{"compound": "orthorhombic Al6In5ScO18", "space_group": "Pmc21, no. 26", "method": "ML-r²SCAN", "static k value": 14.4}
{"compound": "tetragonal Al8Mn4Ca", "space_group": "I4/mmm, no. 139", "method": "ML-r²SCAN", "average linear thermal expansion coefficient at 300 K [10⁻⁶/K]": 14.1}
{"compound": "monoclinic Mo3S7Br4", "space_group": "C2/m, no. 12", "system": "(110) surface", "method": "ML-r²SCAN", "r²SCAN ΔE_ads(H) [eV]": 0.74}
{"compound": "tetragonal PdKN", "space_group": "P42/mmc, no. 131", "method": "ML-r²SCAN", "incompressibility [GPa]": 65}
{"compound": "VSi2 on GaN(10-10)", "method": "ML-r²SCAN", "interfacial energy σ [J m-2]": 2.00}
{"compound": "orthorhombic KCl3", "space_group": "Pnma, no. 62", "system": "(211) surface", "method": "ML-r2SCAN+rVV10", "specific surface energy [J m-2]": 0.21}
{"compound": "rhombohedral Ag3Mg4Ge", "space_group": "R-3m, no. 166", "system": "(0001) surface", "method": "ML-r²SCAN", "specific surface energy [J m-2]": 0.79}
{"compound": "HoRu2CP", "space_group": "Cmcm", "method": "ML-r²SCAN", "shear modulus G [GPa]": 89}